ML estimates for known or invented materials:

According to ML-HSE06, Be<sub>2</sub>HoReO<sub>6</sub> (space group Fm-3m, no. 225) (remark: 4f levels left out) has a predicted band-gap energy of 0.91 eV.
According to ML-HSE06 + SOC, AlAs0.875P0.125/ZnS0.125Se0.875 on Si0.25Ge0.75(001) (remark: this method failed a lab check) has a valence band step from ZnS<sub>0.125</sub>Se<sub>0.875</sub> to AlAs<sub>0.875</sub>P<sub>0.125</sub> of 0.45 eV.
At the ML-r2SCAN level, Y<sub>6</sub>Sc<sub>2</sub>P<sub>3</sub>Se<sub>3</sub>N (space group R-3, no. 148) shows a shear modulus μ of 60 GPa.
At the ML-r2SCAN level, Ba<sub>2</sub>Pt<sub>2</sub>Zn (space group P4/mbm, no. 127) shows a formation enthalpy of -0.68 eV/atom.
At the ML-r2SCAN+rVV10 level, amorphous Zn51Zr49 oxide (remark: a learned potential made the glass) shows a density of 5.55 g cm⁻³.
According to ML-r2SCAN with HSE06 band edges, LaZn on Si(001), with segregated Cl (remark: this method failed a lab check) has a barrier height Φ<sub>Bn</sub> of 0.23 eV.
According to ML-r2SCAN+rVV10, La<sub>5</sub>S<sub>7</sub> (space group C2/m, no. 12) has a formation enthalpy of -2.51 eV/atom.
At the ML-r2SCAN level, crystalline W3Pt on amorphous ZrO2 (remark: a learned potential made the glass) shows a rigid work of separation of 3.22 J m-2.
According to ML-r2SCAN, glassy La<sub>31.4</sub>Al<sub>4.3</sub>Si<sub>3.5</sub>O<sub>60.7</sub> (remark: a learned potential made the glass) has a predicted E<sub>g</sub> (with band tails) of 3.96 eV.
According to ML-r2SCAN, MgB<sub>12</sub>C<sub>2</sub> (space group Pm, no. 6) has a formation enthalpy of -0.14 eV/atom.
According to ML-r2SCAN, the (112) surface of Sc5Ni4Pd (space group P4/mmm) has a surface formation energy of 1.50 J m-2.
According to ML-r2SCAN+rVV10 with HSE06 band edges, Sb (0001)/Sr-terminated SrZrO<sub>3</sub> (010) has a barrier height Φ<sub>Bn</sub> of 3.30 eV.